Estimated by a model fitted to DFT

Q: What does ML-predicted HSE06 give for Ba in place of one Ga atom next to an extra, interstitial Co atom in wurtzite GaN?
A: The binding energy at E_F = the valence band's top is 0.45 eV.

Task: estimate the ML-predicted HSE06 result for a nearest-neighbor pair of Nb on the W site and In at a W site in bulk 2H-WS2.
Answer: stabilization energy of the pair in In_W(-2) + Nb_W(-1) → In_W–Nb_W(-3) -1.06 eV

Task: estimate the ML-estimated HSE06 result for the F_O-Y_Zn pair in wurtzite ZnO.
Answer: binding energy with pair and constituents neutral -0.54 eV

Q: What does estimated HSE06 give for the As_Al-S_O complex in θ-Al2O3?
A: The charge-conserving binding energy for As_Al(+2) + S_O(0) → As_Al–S_O(+2) is 0.86 eV.

Task: estimate the ML-predicted HSE06 result for the Ca_Si-Y_Zr complex in zircon (ZrSiO4).
Answer: binding energy for all-neutral constituents 1.05 eV

Task: estimate the ML-predicted HSE06 result for Co on the Si site paired with a Si vacancy [-1] in SiC (space group F-43m) (3C).
Answer: hopping barrier for long-range diffusion 4.38 eV

Task: estimate the ML-predicted HSE06 result for Ca in place of one Sn atom paired with S substituting for O in rutile SnO2 (space group P42/mnm).
Answer: binding energy of the +2 complex 3.85 eV

Q: What does estimated HSE06 give for the nearest-neighbour configuration of one Fe atom in place of a host Hf atom and the Si-on-Zr substitution in HfZrO4 (space group Pc) (an ordered alloy)?
A: The charge-conserving binding energy for Fe_Hf(-2) + Si_Zr(0) → Fe_Hf–Si_Zr(-2) is 0.34 eV.

Task: estimate the estimated HSE06 result for the nearest-neighbour configuration of the Y_Hf substitutional defect and the V_Hf defect in hafnon, HfSiO4 (remark: shallow levels aren't counted).
Answer: thermodynamic +1/0 level above the valence band 0.76 eV

Q: What does ML-predicted r2SCAN give for S_Ni with a neighbouring V_Ni in NiSi (space group Pnma) (orthorhombic)?
A: The rate-limiting migration barrier is 2.12 eV.

Q: What does ML-predicted HSE06 give for K on Ga's site next to Zr on Ga's site in beta-Ga2O3 (remark: shallow levels aren't counted)?
A: The transition level above valence band (+1/0) is 1.11 eV.

Task: estimate the ML-HSE06 result for the Li_Zr-W_Zr pair in m-ZrO2.
Answer: fixed-charge binding energy for Li_Zr(0) + W_Zr(+2) → Li_Zr–W_Zr(+2) 0.4 eV

Task: estimate the surrogate HSE06 result for a complex of a Na interstitial and an O interstitial in C (space group Fd-3m) (remark: shallow levels aren't counted).
Answer: E(+1/-1) − E_VBM 2.94 eV

Task: estimate the ML-estimated HSE06 result for a complex of a Te_F substitution and substitutional Zr on the Ca sublattice in fluorite CaF2.
Answer: energy released by the reaction Te_F(-1) + Zr_Ca(0) → Te_F–Zr_Ca(-1) 1.12 eV

Q: What does ML-estimated HSE06 give for Na on Si's site next to interstitial H in alpha-quartz SiO2 (space group P3221)?
A: The binding energy (positive if they attract) (Fermi level at mid-gap) is 4.19 eV.

Q: What does estimated HSE06 give for a H interstitial next to a Na interstitial in ceria (CeO2) (space group Fm-3m)?
A: The energy gain upon H_i(+1) + Na_i(+1) → H_i–Na_i(+2) is 0.14 eV.

Q: What does surrogate HSE06 give for the C_S-V_S pair in zinc-blende ZnS (space group F-43m)?
A: The neutral complex dissociation energy is 2.42 eV.

Task: estimate the surrogate r2SCAN result for Lu_B + V_B complex with charge +1 in zinc-blende BAs.
Answer: rate-limiting migration barrier 4.02 eV

Task: estimate the estimated HSE06 result for the Ga_P-Se_P complex in zinc-blende InP.
Answer: stabilization energy of the pair in Ga_P(-1) + Se_P(+1) → Ga_P–Se_P(0) 0.34 eV

Task: estimate the estimated HSE06 result for Li occupying one Mg site next to one Ca atom in place of a host Mg atom in B1 MgO.
Answer: binding energy (Fermi level at the conduction band's bottom) 0.08 eV

Task: estimate the ML-predicted HSE06 result for the 1NN complex of the Re-on-Sr substitution with the Sc_Ti substitutional defect in tetragonal SrTiO3 (remark: shallow levels aren't counted).
Answer: location of ε(+2/+1) above the valence band edge 1.83 eV

Q: What does ML-predicted HSE06 give for the C_La substitutional defect as a nearest neighbour of a single Be atom replacing La in A-La2O3?
A: The binding energy (positive if they attract) (Be_La(+2) + C_La(+2) → Be_La–C_La(+4)) is 0.8 eV.

Task: estimate the surrogate HSE06 result for a single N atom replacing O adjacent to a single Si atom replacing O in rhombohedral LaAlO3 (space group R-3c) (remark: shallow levels aren't counted).
Answer: thermodynamic -1/-2 level above the valence band 3.89 eV

Task: estimate the estimated HSE06 result for C on O's site next to W on Hf's site in m-HfO2.
Answer: binding energy (attraction positive) for C_O(+3) + W_Hf(+1) → C_O–W_Hf(+4) 0.51 eV

Task: estimate the ML-predicted HSE06 result for the Al_Si-Pd_Si complex in diamond cubic Si (space group Fd-3m).
Answer: binding energy (positive if they attract) (between neutral defects) 1.27 eV

Task: estimate the ML-HSE06 result for the first-neighbour pair formed by Si on the Zn sublattice and the Ge_Zn substitutional defect in crystalline InGaZnO4, with Ga and Zn ordered in rows.
Answer: equilibrium binding energy at the valence band's top -1.2 eV

Q: What does estimated r2SCAN give for the +1 state of interstitial B in GeO2 (rutile)?
A: The activation energy for migration is 1.36 eV.

Task: estimate the ML-estimated r2SCAN result for the Zr interstitial in charge state +2 in orthorhombic YF3.
Answer: migration enthalpy 1.71 eV

Task: estimate the surrogate r2SCAN result for the 0 state of Zn-site Ge with an adjacent Zn vacancy in zinc-blende ZnTe.
Answer: energy barrier for diffusion (excluding formation) 1.69 eV

Q: What does estimated HSE06 give for the Se_P-Fe_i complex in zinc-blende GaP?
A: The charge-neutral pair binding energy is 0.04 eV.

Task: estimate the estimated HSE06 result for S on the Ge site next to an extra, interstitial Cl atom in diamond-cubic Ge.
Answer: binding energy for E_F pinned at the valence band's top 0.93 eV

Task: estimate the ML-predicted HSE06 result for Mg replacing an In atom beside Be substituting for In in cubic In2O3.
Answer: binding energy (Fermi level at the host's own trapped hole's level) 0.83 eV